Estimates from a network trained on simulations for real and hypothetical materials (not first-principles results):

At the ML-r2SCAN+rVV10 level, triclinic TaTlS$_{2}$BrF$_{2}$ in P$\bar{1}$ shows a hole effective mass of 1.78 m_0. At the ML-DFT (r2SCAN) level, Sr2InNbO6 in P21/c shows a hole effective mass of 3.6 m_0.